{"compound": "La2Al2Zn3", "space_group": "C2/m", "method": "ML-r2SCAN meta-GGA", "SOC-corrected formation energy [eV/atom]": -0.4}
{"compound": "Zr6Ag", "space_group": "P-31m", "method": "ML-r2SCAN meta-GGA", "√⟨v_F²⟩ [×10⁵ m/s]": 2.8}
{"compound": "Rb2LiBP2", "space_group": "C2/m", "method": "ML-r2SCAN+rVV10 shifted to the HSE06 gap", "E_onset (direct absorption, α = 1/μm) [eV]": 2.9}
{"compound": "Sr2IrB", "space_group": "R3m", "method": "ML-r2SCAN+rVV10", "reflectivity at the dip [%]": 35}
{"compound": "LaYTi2V2O12", "space_group": "C2", "method": "ML-r2SCAN shifted to the HSE06 gap", "refractive index n (λ → ∞)": 2.2}
{"compound": "Cu6SnWSe8", "space_group": "F-43m", "method": "ML-r2SCAN shifted to the HSE06 gap", "limiting efficiency of a 0.5-micrometre-thick solar cell based on the direct absorption spectrum [%]": 30}
{"compound": "SrCuP4O12", "space_group": "C2/c", "method": "ML-r2SCAN meta-GGA", "Debye temperature [K]": 406}
{"compound": "KLiRuF6", "space_group": "P312", "method": "ML-r2SCAN meta-GGA", "hole eff. mass (ab plane) [m_0]": 31}
{"compound": "NiAl3", "space_group": "Fd-3m", "method": "ML-r2SCAN meta-GGA", "R(550 nm) [%]": 63}
{"compound": "La2PtSc6Zn", "space_group": "C2/m", "method": "ML-r2SCAN meta-GGA", "ρλ [×10⁻¹⁶ Ω m²]": 30}
{"compound": "Sn4Se3Br2", "space_group": "C2/m", "method": "ML-r2SCAN+SOC", "conduction-band spin-splitting constant α [eV Å]": 0.000}
{"compound": "SrZnGe2O6", "space_group": "P-1", "method": "ML-r2SCAN meta-GGA", "single-crystal elastic constant C11 [GPa]": 149}
{"compound": "Cu2HgSiTe3O", "space_group": "Cm", "method": "ML-r2SCAN meta-GGA", "cohesive energy [eV/atom]": 3.2}
{"compound": "MnAu6Cu", "space_group": "I4/mmm", "method": "ML-r2SCAN meta-GGA", "small-sphere absorption in water over the 700–1350 nm range [μm²/μm³]": 3.2}
{"compound": "V3Ru", "space_group": "P4/nmm", "method": "ML-r2SCAN meta-GGA", "μ_0M_s [T]": 0.03}
{"compound": "Sc5SbTe4", "space_group": "Immm", "method": "ML-r2SCAN meta-GGA", "ε_2^inter(0.75 eV)": 4.5}